Machine-learning estimates, not calculations

According to ML-predicted HSE06, a complex of the F interstitial and the La_Hf substitutional defect at nearest-neighbour separation in monoclinic HfO2 [P21/c] has a binding energy (positive if they attract) (La_Hf(0) + F_i(0) → La_Hf–F_i(0)) of 1.79 eV.
At the ML-hybrid DFT (HSE06) level, vanadium on the silicon site next to a copper interstitial in 4H-SiC (remark: shallow levels aren't counted) shows a transition level ε(+/0) measured down from the CBM of 1.76 eV.
At the ML-predicted HSE06 level, a complex of Mn substituting for Ga and P at a N site in wurtzite GaN shows a binding energy of the +1 complex of 0.81 eV.
At the estimated HSE06 level, La at a site normally held by Al paired with one Fe atom in place of a host Al atom at nearest-neighbour distance in α-Al2O3 [R-3c] (remark: shallow levels aren't counted) shows a ε(-1/-2) referenced to the valence band edge of 7.37 eV.
At the estimated HSE06 level, diffusing Pd interstitials in charge state +4 in ZrO2 [P42/nmc] (tetragonal) shows a migration barrier of 2.69 eV.